Estimated by a model fitted to DFT

surrogate r²SCAN+rVV10 gives Pd<sub>2</sub>Ge(11-21) on top of ScPt<sub>3</sub>(111) an interface separation energy of 3.26 J m⁻².